Estimates, from a fitted model

For each compound: ML-estimated T_m [kelvins]; ML-estimated volume per atom [Å³]; ML-estimated Debye temperature [K]; ML-estimated hardness [gigapascals]
Ca3Ni2Pb2F18: 1025 13.78 305 2.5
EuF3ISr: 1315 20.9 232 2.1
La-Bi compound LaBi5: 863 32.5 125 0.8
europium tin sulfide (Eu2Sn2S7): 1282 23.1 245 2.6
Gd0.7Eu0.3S1.007O0.015: 2326 22.7 269 3.8
FeCu3: 1231 11.95 344 2.5
KS3Sb: 739 27.4 192 0.72
Cl3O12Tb: 506 13.49 290 1.6
potassium scandium selenide (KSc3Se5): 1639 25.4 252 2.7
ZnP [Pbca]: 1149 17.49 379 5.3
CaNa2O8P2Zn: 1333 12.09 482 4.5
Ge2H2O3: 503 13.27 281 2.2
ZrI0.05Br2.82: 867 31.1 151 1.5
zinc thallium tin sulfide (ZnTl2SnS4) [I-42m]: 1006 24.6 179 1.3
CdAlBr4: 546 32.8 127 0.74
Nd2FeS4: 1755 21.5 300 3.4